However they are worded, all statements below give machine-learned estimates of the named method's results, not calculations or measurements. Some random noise has been added.

The ML-estimated HSE06 value of the complex binding energy (sum of the two neutral formation energies minus that of the neutral pair) for the first-neighbour pair formed by C occupying one O site and Sn at a site normally held by Sr in SrTiO3 is 3.4 eV.
The short answer is that the ML-estimated r2SCAN bulk-to-interface segregation energy for the Sn/Si(110) heterointerface hosting the Cr interstitial (remark: an idealized interface) is -1.2 eV.
Question: For the Au(111)/C40-type NbSi2(11-21) interface after the addition of Ti at 0.56 monolayer coverage (remark: this method has passed no lab check, and failed one on pairs that react), what is the relaxed work of separation (cost per unit area of detaching the film, with the impurity on the more favourable face) in ML-estimated r2SCAN+rVV10? Answer: 3.8 J/m².
If you need the work of separation (relaxed, with the impurity staying on whichever surface gives the lower energy) for Ni(111) bonded to α-silicon nitride-type Si3N4(0001) with N at 5.8 atoms per nm² in between (remark: this method failed its lab check), ML-estimated r2SCAN+rVV10 gives about 1.65 J/m².
This section concerns the Au interstitial paired with Al at an interstitial site at nearest-neighbour distance in fluorite CeO2 (remark: all defects neutral), whose binding energy in ML-estimated HSE06 is 2.2 eV.
In the case of the Al(111)/antifluorite-type Li2O(111) interface after the addition of O at an areal density of 6.3 nm^-2 (remark: not checked against measurements), the film-substrate work of separation (including relaxation, with the impurity remaining on the surface where it is more stable) from ML-estimated r2SCAN is 0.6 J/m2.
